Crystal & Space group & Case & Method & Result \\
\hline
LiSb5S8 & P1 & at 300 K & ML-DFT-r2SCAN & κ$_{lat}$ (c axis) 0.70 W/(m·K) \\
SrLa$_{2}$YS$_{4}$ & P6$_{3}$mc & - & ML-DFT-r2SCAN & RMS Fermi velocity 5.03 ×10⁵ m/s \\
ScLaTe$_{2}$ & R-3m & - & ML-r²SCAN+rVV10 & g(E$_{F}$) 0.692 per eV per atom \\
Ca$_{2}$Cd$_{2}$Sb$_{2}$O(21-30) & P6$_{3}$/mmc & from the bulk band edges & ML-DFT-HSE06 & EA 2.82 eV \\
AgGeTaO5 & C2/c & - & ML-r²SCAN shifted to the HSE06 gap & limiting efficiency of a 0.5-micrometre-thick solar cell based on the direct absorption spectrum 0.0 % \\
CaSeO3 & P21/m & - & ML-r²SCAN shifted to the HSE06 gap & limiting efficiency of a 0.5-micrometre-thick solar cell based on the direct absorption spectrum 0.0 % \\
Gd$_{14}$GeTe$_{9}$S$_{14}$ & R-3m & - & ML-r²SCAN+rVV10 & mean phonon frequency 149 1/cm \\
CaLaCuMnO$_{6}$ & Pc & neutral O vacancy defect, O-rich chemical potentials & ML-DFT-r2SCAN & change in total magnetic moment 1.50 Bohr magnetons \\